Formula & Space group & System & Functional & Result \\
\hline
Co2SSeSn2 & Pca2_1 & - & ML-r²SCAN & min. plasma freq. 0.76 eV \\
Al8Cu(110) surface & I4/mmm & - & ML-r²SCAN & scalar surface stress ½ Tr f (positive if tensile) 1.65 N/m \\
NbSe & Fm-3m & - & ML-r²SCAN & Debye temperature TD 349 K \\
Na2CdSeS & P3m1 & at 300 K & ML-r²SCAN+rVV10 & lattice thermal conductivity κL for 100 nm grains 1.19 W/(m·K) \\
Sr2Ge & Fm-3m & (110) surface & ML-r²SCAN & predicted surface bandgap Eg 0.42 eV \\
Co6PtGa & C2/m & - & ML-r²SCAN & smallest principal value of unscreened ħω_p 5.04 eV \\
F6Na2Pb & P2_1/c & - & ML-r²SCAN+SOC & spin-splitting coefficient αCB 0.0000 eV Å \\
P4/nmm LaOBr (001)/P6_3mc ZnO (10-10) stack & - & - & ML-r²SCAN+rVV10 & shortest distance across the interface 2.65 Å \\